Rough figures, taken from calculations and perturbed at random

Q: What does approximate DFT-HSE06 give for As on N's site next to Mg on Ga's site in wurtzite GaN [P63mc] (remark: As_N–Mg_Ga can rearrange into a lower defect)?
A: The binding energy (positive if they attract) (As_N(0) + Mg_Ga(-1) → As_N–Mg_Ga(-1)) is -0.15 eV.